A fitted model's guesses for materials that may not exist (not simulated directly):

Q: What does ML-r²SCAN+rVV10 with HSE06 band edges give for Li2CO3(001) (zabuyelite type) with an Ag(001) overlayer?
A: The electron Schottky barrier is 3.55 eV.

Task: estimate the ML-r²SCAN+rVV10 with HSE06 band edges result for ScPO4(100) (zircon type) with a Sc(0001) overlayer.
Answer: electron Schottky barrier 1.46 eV

Task: estimate the ML-r²SCAN+rVV10 with HSE06 band edges result for PbF2(111) (fluorite type) with an Ir(111) overlayer.
Answer: electron Schottky barrier 2.92 eV

Q: What does ML-r²SCAN+rVV10 with HSE06 band edges give for LaAlO3(11−20) (rhombohedral perovskite type) with an Y(0001) overlayer?
A: The electron Schottky barrier is 0.86 eV.

Q: What does ML-r²SCAN+rVV10 with HSE06 band edges give for Pt3Sn(111) on Ca-ended CaSnO3(010) (orthorhombic perovskite structure)?
A: The electron Schottky barrier is 1.09 eV.

Task: estimate the ML-r²SCAN+rVV10 with HSE06 band edges result for Tl(0001) on PbO(001) (litharge structure).
Answer: electron Schottky barrier 0.63 eV

Task: estimate the ML-r²SCAN+rVV10 with HSE06 band edges result for Sr2TiO4(001) (K2NiF4 type) with a Tl(0001) overlayer.
Answer: electron Schottky barrier 0.93 eV

Q: What does ML-r²SCAN+rVV10 with HSE06 band edges give for HfGeO4(112) (scheelite type) with a Cu(111) overlayer?
A: The electron Schottky barrier is 2.96 eV.

Q: What does ML-r²SCAN+rVV10 with HSE06 band edges give for ZrO2-ended BaZrO3(001) (cubic perovskite type) with an Ag(001) overlayer?
A: The electron Schottky barrier is 1.64 eV.

Task: estimate the ML-r²SCAN+rVV10 with HSE06 band edges result for Ga2O3(11−20) (corundum structure) with a Cu(111) overlayer.
Answer: electron Schottky barrier 0.82 eV

Q: What does ML-r²SCAN+rVV10 with HSE06 band edges give for CaWO4(001) (scheelite type) with a Re(0001) overlayer?
A: The electron Schottky barrier is 1.38 eV.

Q: What does ML-r²SCAN+rVV10 with HSE06 band edges give for ZrO2(−111) (baddeleyite structure) with a K(110) overlayer?
A: The electron Schottky barrier is 0.38 eV.

Q: What does ML-r²SCAN+rVV10 with HSE06 band edges give for Ta2O5(100) (B-type pentoxide type) with a Pb(111) overlayer?
A: The electron Schottky barrier is 0.40 eV.

Task: estimate the ML-r²SCAN+rVV10 with HSE06 band edges result for CaZrO3(001) (orthorhombic perovskite type) with a Ti(0001) overlayer.
Answer: electron Schottky barrier 0.79 eV

Q: What does ML-r²SCAN+rVV10 with HSE06 band edges give for Y2O3(110) (bixbyite type) with an Ir(111) overlayer?
A: The electron Schottky barrier is 2.86 eV.

Q: What does ML-r²SCAN+rVV10 with HSE06 band edges give for CuPd(110) on Sc2O3(110) (bixbyite structure)?
A: The electron Schottky barrier is 2.74 eV.

Task: estimate the ML-r²SCAN+rVV10 with HSE06 band edges result for Si2N2O(010) (sinoite type) with a NiAl(110) overlayer.
Answer: electron Schottky barrier 4.09 eV

Task: estimate the ML-r²SCAN+rVV10 with HSE06 band edges result for Pb-ended PbTiO3(100) (tetragonal perovskite type) with a Be(0001) overlayer.
Answer: electron Schottky barrier 2.03 eV

Task: estimate the ML-r²SCAN+rVV10 with HSE06 band edges result for Tl(0001) on LiAlO2(100) (γ-LiAlO2 structure).
Answer: electron Schottky barrier 2.02 eV

Task: estimate the ML-r²SCAN+rVV10 with HSE06 band edges result for SnO(001) (litharge type) with an Au(111) overlayer.
Answer: electron Schottky barrier -0.30 eV

Q: What does ML-r²SCAN+rVV10 with HSE06 band edges give for BaF2(111) (fluorite type) with a W(110) overlayer?
A: The electron Schottky barrier is 2.89 eV.

Task: estimate the ML-r²SCAN+rVV10 with HSE06 band edges result for TiO2-ended BaTiO3(001) (cubic perovskite type) with a Fe(110) overlayer.
Answer: electron Schottky barrier 0.04 eV

Task: estimate the ML-r²SCAN+rVV10 with HSE06 band edges result for Ta2O5(100) (B-type pentoxide type) with a W(110) overlayer.
Answer: electron Schottky barrier 1.14 eV

Q: What does ML-r²SCAN+rVV10 with HSE06 band edges give for InTaO4(−111) (wolframite type) with a Pt(001) overlayer?
A: The electron Schottky barrier is 2.57 eV.

Q: What does ML-r²SCAN+rVV10 with HSE06 band edges give for Nb(110) on In2O3(0001) (corundum structure)?
A: The electron Schottky barrier is -0.74 eV.

Task: estimate the ML-r²SCAN+rVV10 with HSE06 band edges result for ScN(001) (rock salt type) with a Li(110) overlayer.
Answer: electron Schottky barrier -0.48 eV

Q: What does ML-r²SCAN+rVV10 with HSE06 band edges give for SrHfO3(001) (orthorhombic perovskite type) with a Pd(111) overlayer?
A: The electron Schottky barrier is 2.73 eV.

Q: What does ML-r²SCAN+rVV10 with HSE06 band edges give for Na2O(110) (antifluorite type) with a Pt3Sn(111) overlayer?
A: The electron Schottky barrier is 1.16 eV.

Task: estimate the ML-r²SCAN+rVV10 with HSE06 band edges result for TiO2(101) (rutile structure) with an Al3Sc(111) overlayer.
Answer: electron Schottky barrier 0.33 eV

Task: estimate the ML-r²SCAN+rVV10 with HSE06 band edges result for LiF(001) (rock salt type) with a CuAu(101) overlayer.
Answer: electron Schottky barrier 6.50 eV

Task: estimate the ML-r²SCAN+rVV10 with HSE06 band edges result for Ta2O5(100) (B-type pentoxide type) with a Fe(110) overlayer.
Answer: electron Schottky barrier 1.04 eV

Task: estimate the ML-r²SCAN+rVV10 with HSE06 band edges result for Y2SiO5(−111) (X2 oxyorthosilicate type) with a Ga(010) overlayer.
Answer: electron Schottky barrier 2.77 eV